- non-crystalline AlFeC (atomic ratio Al:Fe:C = 50:35:15): ML-r2SCAN (remark: a learned potential made the glass; the modulus is about 15% above a fully relaxed glass's) Young's modulus 138 GPa
- Si–Al–Zr–B–O–N glass (18.5 at.% Si, 15.1 at.% Al, 2.3 at.% Zr, 1.9 at.% B, 52.2 at.% O and 9.9 at.% N): ML-r2SCAN+rVV10 (remark: a learned potential made the glass) Young's modulus 115 GPa
- CaH glass (atomic ratio Ca:H = 73:27, 1.923 g/cm3): ML-r2SCAN+rVV10 (remark: a learned potential made the glass) Young's modulus 24.6 GPa
- amorphous Ge68K16Ta12Na4 oxide: ML-r2SCAN+rVV10 (remark: a learned potential made the glass) Young's modulus 49.6 GPa
- non-crystalline NbInSb (atomic ratio Nb:In:Sb = 70:13:17): ML-r2SCAN+rVV10 (remark: a learned potential made the glass) Young's modulus 110 GPa
- Al–Y–O–N glass (40.9 at.% Al, 4.5 at.% Y, 27.3 at.% O and 27.3 at.% N): ML-r2SCAN+rVV10 (remark: a learned potential made the glass) Young's modulus 184 GPa
- SiN0.333 glass (2.833 g/cm3): ML-r2SCAN+rVV10 (remark: a learned potential made the glass) Young's modulus 172 GPa
- Si–La–Zr–B–O–N glass (20.2 at.% Si, 9.7 at.% La, 4.9 at.% Zr, 2.6 at.% B, 50 at.% O and 12.5 at.% N): ML-r2SCAN+rVV10 (remark: a learned potential made the glass) Young's modulus 89 GPa
- non-crystalline FeTiGaB (atomic ratio Fe:Ti:Ga:B = 56:18:15:11): ML-r2SCAN (remark: a learned potential made the glass; the modulus is about 15% above a fully relaxed glass's) Young's modulus 131 GPa
- amorphous B52Si48 oxynitride with 37% N: ML-r2SCAN+rVV10 (remark: a learned potential made the glass) Young's modulus 82 GPa
- amorphous As43Ge16Sb41: ML-r2SCAN+rVV10 (remark: a learned potential made the glass) Young's modulus 35.1 GPa
- Hf–Y–Ta–Al–O glass (17.9 at.% Hf, 7.9 at.% Y, 4.8 at.% Ta, 3.8 at.% Al and 65.5 at.% O): ML-r2SCAN+rVV10 (remark: a learned potential made the glass) Young's modulus 134 GPa
- SiC:H glass (15 at.% Si, 66 at.% C and 19 at.% H, 2.137 g/cm3): ML-r2SCAN+rVV10 (remark: a learned potential made the glass) Young's modulus 161 GPa
- Al–Zr–Y–O glass (24.6 at.% Al, 10.6 at.% Zr, 2.7 at.% Y and 62.1 at.% O): ML-r2SCAN+rVV10 (remark: a learned potential made the glass) Young's modulus 144 GPa
- non-crystalline TiTa (atomic ratio Ti:Ta = 82:18): ML-r2SCAN (remark: a learned potential made the glass; the modulus is about 15% above a fully relaxed glass's) Young's modulus 90 GPa
- non-crystalline LaTa (atomic ratio La:Ta = 52:48): ML-r2SCAN (remark: a learned potential made the glass; the modulus is about 15% above a fully relaxed glass's) Young's modulus 42.2 GPa
- amorphous Ta47Si33Sn13Ti7 oxide: ML-r2SCAN+rVV10 (remark: a learned potential made the glass) Young's modulus 81 GPa
- amorphous Y28Si26Hf23Mg23 oxide: ML-r2SCAN+rVV10 (remark: a learned potential made the glass) Young's modulus 113 GPa
- amorphous Ba72Si18N10 oxide: ML-r2SCAN+rVV10 (remark: a learned potential made the glass) Young's modulus 44.5 GPa
- amorphous Zn53Ga38Sn9 oxide: ML-r2SCAN+rVV10 (remark: a learned potential made the glass) Young's modulus 103 GPa
- SbTeS glass (atomic ratio Sb:Te:S = 32:15:53): ML-r2SCAN+rVV10 (remark: a learned potential made the glass) Young's modulus 20.6 GPa
- amorphous Si49Fe24Y22B5 oxide: ML-r2SCAN+rVV10 (remark: a learned potential made the glass) Young's modulus 77 GPa
- AlCN glass (atomic ratio Al:C:N = 23:69:8, 2.153 g/cm3): ML-r2SCAN+rVV10 (remark: a learned potential made the glass) Young's modulus 184 GPa
- non-crystalline FeGaP (atomic ratio Fe:Ga:P = 87:4:9): ML-r2SCAN (remark: a learned potential made the glass; the modulus is about 15% above a fully relaxed glass's) Young's modulus 142 GPa